Compound, Functional, Remark, Predicted Tauc gap [eV]
amorphous Ge0.06P0.16Te0.41S0.37, ML-r2SCAN with HSE06's shift, a learned potential made the glass; this method failed a lab check, 0.89
amorphous Bi0.57Ge0.06Se0.37, ML-r2SCAN with HSE06's shift, a learned potential made the glass; this method failed a lab check, 0.84
amorphous In0.41Si0.31Se0.28, ML-r2SCAN with HSE06's shift, a learned potential made the glass; this method failed a lab check, 0.65
amorphous Sr0.57Ti0.38Ta0.05O1.455, ML-r2SCAN with HSE06's shift, a learned potential made the glass; this method failed a lab check, 4.77
amorphous Zn0.63B0.23Zr0.14O1.255, ML-r2SCAN with HSE06's shift, a learned potential made the glass; this method failed a lab check, 3.79
amorphous Sn0.12Al0.04Te0.06Se0.78, ML-r2SCAN with HSE06's shift, a learned potential made the glass; this method failed a lab check, 1.18
amorphous Ge56In15Se29, ML-r2SCAN with HSE06's shift, a learned potential made the glass; this method failed a lab check, 0.41
amorphous Hf56Sr34C10 oxide, ML-r2SCAN with HSE06's shift, a learned potential made the glass; this method failed a lab check, 5.45
amorphous Mg0.11As0.23Se0.66, ML-r2SCAN with HSE06's shift, a learned potential made the glass; this method failed a lab check, 1.69
amorphous Fe6Se62S32, ML-r2SCAN with HSE06's shift, a learned potential made the glass; this method failed a lab check, 1.55
amorphous Si76Zn24 oxide, ML-r2SCAN with HSE06's shift, a learned potential made the glass; this method failed a lab check, 4.99
amorphous In0.38Ge0.24Sb0.29Se0.09, ML-r2SCAN with HSE06's shift, a learned potential made the glass; this method failed a lab check, 0.27